Properties predicted by machine learning for possibly hypothetical materials (not first-principles results).

When tetragonal Pd2FeAl(001) surface in P4/mmm is calculated with ML-r²SCAN, the work function is 4.2 eV. We ran ML-HSE06 on monoclinic NaSbO2 in C2/c and found that its electronic permittivity is 3.9. When monoclinic Bi2WO6 in C2/m is calculated with ML-r²SCAN, the electron effective mass is 1.5 m_e. We ran ML-r2SCAN, quasi-harmonic to first order on triclinic Co6BaGe2O12 in P-1 and found that its mean linear thermal expansion at 300 K by r2SCAN is 9 10⁻⁶/K. We ran ML-r2SCAN+rVV10 with HSE06 band edges on rhombohedral calcium cyanamide (01-12) covered by tetragonal terbium oxytelluride (103) (remark: 4f levels left out) and found that its valence offset (film less substrate) is 1.8 eV. When Se on As's site in YAsO4 in I41/amd is calculated with ML-HSE06 (remark: further charges may be stable), the transition level above valence band (0/-1) is 4.4 eV. We ran ML-r²SCAN on orthorhombic Ta5Ga(010) surface in Cmmm and found that its work function is 4.6 eV. We ran ML-r²SCAN on SiO2/HfO2 (amorphous, oxide dipole layer with Bi/Al = 75/25) (remark: a learned potential made the glass; this method failed a lab check; the HfO2 is largely crystalline) and found that its threshold shift is -0.58 V. We ran ML-r2SCAN+rVV10 on rhombohedral Pb2Ge2As3(10-14) surface in R-3m and found that its surface energy is 0.5 J/m2. We ran ML-r2SCAN+rVV10 on the interface between CuPd(110) and Ta-terminated ε-Fe2N-structured ditantalum nitride (0001) (remark: this method failed a lab check) and found that its work of separation is 5.0 J/m². When a dilute solid solution of oxygen in cubic Ta in Im-3m is calculated with ML-r²SCAN, the heat of solution from its element is -2.4 eV. When orthorhombic ordered CdTe0.8Se0.2(100) surface in Imm2 is calculated with ML-r2SCAN+rVV10, the surface energy is 0.4 J/m2. We ran ML-HSE06+SOC on the In0.5Al0.5As–Al0.5625Ga0.4375Sb heterointerface on a (110) GaSb substrate (remark: this method failed a lab check) and found that its hole barrier from the first layer into the second is -0.5 eV. When amorphous Ti83Ta17 oxide is calculated with ML-r²SCAN (remark: a learned potential made the glass), the static dielectric constant is 29. When the (22-1) surface of Mg2SbN3 in C2/m is calculated with ML-r2SCAN+rVV10, the ionization potential is 4.8 eV. When the crystalline Ru3Pt–a-Al2O3 interface, with 4.5 O/nm² at the interface is calculated with ML-r²SCAN (remark: a learned potential made the glass), the unrelaxed work of separation is 1.4 J/m². When the (10-1) surface of Ba2NGa in P21/m is calculated with an ML model of the study of adsorption in HSE06+D4 (starting from r2SCAN's structures), the adsorption energy of H by HSE06+D4 is -0.8 eV. We ran ML-r²SCAN on the crystalline Ti3Rh–a-ZrO2 interface (remark: a learned potential made the glass; this method failed a lab check) and found that its effective work function is 3.6 eV. We ran ML-r2SCAN+rVV10 on C14H13N3O3S in P21 and found that its hole mass is 10 m_e. When the 1L bismuth oxyiodide/vanadium diselenide interface is calculated with ML-r2SCAN+rVV10 with HSE06 band edges (remark: this method failed a lab check), the electron barrier is 0.4 eV. When Al2CO in I-42d is calculated with ML-HSE06, the formation energy is -1.3 eV/atom. We ran ML-HSE06 on a learned potential's paths on N migration by the vacancy mechanism in Cd2PtC3N6 in Pna21 (charge: -3, path: the easiest) and found that its migration barrier is 1.0 eV. When a Cl-for-O substitution in monoclinic CaAlTaO5 in C2/c is calculated with ML-HSE06 (remark: further charges may be stable), the transition level above valence band (+1/0) is 4.9 eV. We ran ML-RPBE on the (101) surface of Na2PtCuIn2 in Immm and found that its adsorption energy of H by RPBE is -0.2 eV.